Surrogate-model predictions

{"compound": "alpha-quartz SiO2", "space_group": "P3221", "system": "substitutional Y on the Si site and substitutional Fe on the Si site on neighbouring sites", "method": "ML-estimated HSE06", "binding energy (positive if they attract) (Fe_Si(0) + Y_Si(0) → Fe_Si–Y_Si(0)) [eV]": 1.04}
{"compound": "wurtzite AlN", "system": "Mn in place of one Al atom beside a Br_N substitution", "method": "ML-HSE06", "remark": "shallow levels aren't counted", "+2/+1 ionization level above the VBM [eV]": 1.21}
{"compound": "zinc-blende GaAs", "system": "first-neighbour pair formed by Ta occupying one Ga site and the Cu-on-Ga substitution", "method": "ML-estimated HSE06", "neutral complex dissociation energy [eV]": 2.06}
{"compound": "GaP", "system": "+2 state of the interstitial Be atom, zinc-blende", "method": "ML-predicted HSE06", "migration energy [eV]": 0.75}
{"compound": "ZrSiO4", "space_group": "I41/amd", "system": "Ca_Zr-S_O pair", "method": "ML-predicted HSE06", "binding energy for Ca_Zr(0) + S_O(+2) → Ca_Zr–S_O(+2) [eV]": 3.22}
{"compound": "4H-SiC", "system": "gallium on the silicon site next to substitutional tin on the silicon sublattice", "method": "ML-predicted HSE06", "complex binding energy, Ga_Si(-1) + Sn_Si(0) → Ga_Si–Sn_Si(-1) [eV]": -0.06}
{"compound": "zinc-blende CdTe", "system": "single B atom replacing Cd in the first coordination shell of substitutional F on the Te site", "method": "ML-HSE06", "binding energy (positive if they attract) (Fermi level at the valence band's top) [eV]": -0.05}
{"compound": "tetragonal ZrO2", "system": "+1 state of Ag interstitial", "method": "ML-HSE06", "migration barrier [eV]": 1.65}
{"compound": "rhombohedral LaAlO3", "system": "Nb on the La sublattice paired with the F_O substitutional defect at nearest-neighbour distance", "method": "surrogate HSE06", "remark": "shallow levels aren't counted", "ε(+3/+2) referenced to the valence band edge [eV]": 2.99}
{"compound": "zinc-blende AlAs", "space_group": "F-43m", "system": "Cu on Al's site next to Te on As's site", "method": "ML-predicted HSE06", "complex binding energy for total charge +1 [eV]": 0.4}
{"compound": "Y2O3", "space_group": "Ia-3", "system": "As migration by the interstitial mechanism, bixbyite, charge +5", "method": "estimated r2SCAN", "diffusion barrier [eV]": 2.15}
{"compound": "diamond cubic Si", "space_group": "Fd-3m", "system": "Bi_Si-O_Si complex", "method": "estimated HSE06", "binding energy when E_F lies at mid-gap [eV]": 1.46}
{"compound": "2H-WSe2", "system": "As at a site normally held by Se paired with a single Sn atom replacing W at nearest-neighbour distance", "method": "ML-HSE06", "remark": "shallow levels aren't counted", "-2/-3 transition level relative to the CBM (downward) [eV]": 0.17}
{"compound": "β-Si3N4", "system": "As on Si's site next to P on Si's site", "method": "surrogate HSE06", "binding energy (positive if they attract) (between neutral defects) [eV]": 2.94}
{"compound": "ZnS", "space_group": "F-43m", "system": "Re(Zn) diffusing via V(Zn) carrying total charge -2, zinc-blende", "method": "ML-predicted r2SCAN", "long-range migration barrier [eV]": 1.69}
{"compound": "litharge-type SnO", "system": "complex of Re replacing a Sn atom and an extra, interstitial H atom", "method": "ML-estimated HSE06", "remark": "shallow levels aren't counted", "+3/+2 ionization level above the VBM [eV]": 0.01}
{"compound": "sinoite (Si2N2O)", "system": "nearest-neighbor pair of a Mn_i interstitial and a V_O vacancy", "method": "ML-predicted HSE06", "remark": "shallow levels aren't counted", "transition level below conduction band (+1/0) [eV]": 2.83}
{"compound": "zinc-blende ZnSe", "system": "complex of chlorine replacing a selenium atom and an iron atom at an interstitial site", "method": "surrogate HSE06", "remark": "shallow levels aren't counted", "location of ε(+2/+1) above the valence band edge [eV]": 1.1}
{"compound": "NiSi", "space_group": "Pnma", "system": "ruthenium hopping via vacancies, orthorhombic, on Si's site, paired with a vacancy of Si", "method": "surrogate r2SCAN", "diffusion barrier [eV]": 1.81}
{"compound": "2H-MoS2", "space_group": "P63/mmc", "system": "manganese at a molybdenum site next to an iron interstitial", "method": "ML-HSE06", "energy released by the reaction Mn_Mo(-1) + Fe_i(+1) → Mn_Mo–Fe_i(0) [eV]": 0.79}
{"compound": "MgO", "space_group": "Fm-3m", "system": "Y_Mg substitution paired with an oxygen vacancy", "method": "ML-estimated HSE06", "binding energy (positive if they attract) (Y_Mg(+1) + v_O(+2) → Y_Mg–v_O(+3)) [eV]": -1.14}
{"compound": "cuprite Cu2O", "system": "Ga occupying one Cu site and a vacancy on the O sublattice side by side", "method": "estimated HSE06", "E_B (neutral) [eV]": 0.18}
{"compound": "β-Ga2O3", "system": "nearest-neighbor pair of a Na_i interstitial and interstitial F", "method": "ML-HSE06", "remark": "shallow levels aren't counted", "ε(+1/0) above the valence band maximum [eV]": 0.9}
{"compound": "rutile SnO2", "system": "+2 state of Ta interstitial", "method": "ML-predicted r2SCAN", "kinetic barrier to long-range diffusion [eV]": 1.6}
{"compound": "Al2O3", "space_group": "C2/m", "system": "barium migration by the vacancy mechanism, θ-phase, on Al's site, paired with a vacancy of Al, charge -4", "method": "surrogate r2SCAN", "migration enthalpy [eV]": 3.01}
{"compound": "hexagonal BN", "system": "interstitial Cl immediately neighbouring a vacancy on the N sublattice", "method": "ML-estimated HSE06", "remark": "shallow levels aren't counted", "+2/+1 level relative to the VBM [eV]": 0.75}
{"compound": "bixbyite In2O3", "system": "extra Na atom between lattice sites in the first coordination shell of a single N interstitial", "method": "surrogate HSE06", "remark": "shallow levels aren't counted", "+2/+1 transition level relative to the CBM (downward) [eV]": 0.98}
{"compound": "wurtzite ZnO", "system": "Te on O's site next to a vacancy of Zn", "method": "ML-predicted HSE06", "charge-conserving binding energy for Te_O(0) + v_Zn(0) → Te_O–v_Zn(0) [eV]": 3.75}
{"compound": "germanium", "system": "Si_Ge + V_Ge complex, q = +2", "method": "ML-estimated r2SCAN", "migration barrier [eV]": 1.27}
{"compound": "rutile GeO2", "system": "C interstitial [0]", "method": "ML-r2SCAN", "rate-limiting migration barrier [eV]": 1.79}
{"compound": "HfZrO4", "space_group": "Pc", "system": "complex of substitutional sulfur on the oxygen sublattice and a missing zirconium atom, an ordered alloy", "method": "estimated HSE06", "remark": "shallow levels aren't counted", "(+2/0) level measured from the valence band maximum [eV]": 2.26}
{"compound": "GaN", "system": "interstitial Co in the 0 charge state, wurtzite", "method": "ML-predicted HSE06", "activation energy for migration [eV]": 0.7}